Bi3In3Y2 [#47] by ML-r2SCAN+rVV10 -> maximum plasma frequency 5.92 eV
Mn8Cu2NiHgS16 [F-43m] by ML-r2SCAN -> sound velocity vT (shear mode) 2.48 km/s
Pt2Ru3Zr2Tm6 [#139] by ML-r2SCAN -> smallest principal value of unscreened ħω_p 2.87 eV
La3CSb [#127] by ML-r2SCAN -> modulus of elasticity in tension 85 GPa
CaBaCsH3S [#107] by ML-r2SCAN with spin–orbit coupling -> conduction band spin splitting parameter αc 0.0898 eV Å
ZnZr2C [#38] by ML-r2SCAN -> reflectivity at the bottom of the spectral dip 36.7 %
ScAsO4 [#141], arsenic self-interstitial, growth conditions most conducive to defect formation by ML-r2SCAN with HSE06 band edges (remark: further charges may be stable) -> E_form at the VBM (q = +2) -0.82 eV
Y3Ag7 [C2/m] by ML-r2SCAN -> mean imaginary part of the interband dielectric function from 800 to 2500 nm 35.4
SrLaPd4In2 [P-6m2] by ML-r2SCAN -> CIE 1976 lightness 72.6
Hf4RbN5 [#194] by ML-r2SCAN -> Debye temperature θD 450 K
BiCuTi5 [#123] by ML-r2SCAN -> intensity reflection coefficient at 650 nm 54.8 %
LiZnSiO4H [#19], calculated at 300 K by ML-r2SCAN -> four-phonon percentage of the total scattering rate of heat-carrying phonons 11.4
SnCoPt2 [#139] by ML-r2SCAN -> imaginary relative permittivity (2nk) at 633 nm 22.8
ScAsTe [#198] by ML-HSE06 -> estimated direct band gap 1.15 eV
Hf7Pb2O16 [#148] by ML-r2SCAN -> estimated direct band gap deformation potential ∂Eg,dir/∂ln V 0.55 eV
ZnNi2Sc2 [#71] by ML-r2SCAN -> interband imaginary permittivity ε″ at 0.5 eV 58
AlZn2Fe [#123] by ML-r2SCAN -> smallest principal value of unscreened ħω_p 3.57 eV
Sc2NpO6 [P321] by ML-r2SCAN -> mean sound velocity vm 3.46 km/s
TlV3O12Re2 [#173] by ML-r2SCAN+rVV10 -> conduction-band effective mass along c 18.0 m_0
Li2BeCl4 [P-1] by ML-r2SCAN shifted to the HSE06 gap -> Abbe's number 54.8
Ir8Nb [#139] by ML-r2SCAN -> formation energy per atom including spin-orbit coupling -0.27 eV atom⁻¹
Ta8B5Ir2C3 [Cmmm] by ML-r2SCAN -> density of states at the Fermi energy including spin-orbit interaction 0.290 per eV per atom
InTaO4(010) with a Ni(001) overlayer by ML-r2SCAN+rVV10 (remark: this method failed a lab check) -> Young–Dupré contact angle 111 °
CuGeIrS4 [#74] by ML-r2SCAN shifted to the HSE06 gap -> estimated optical absorption onset relative to Eg 0.235 eV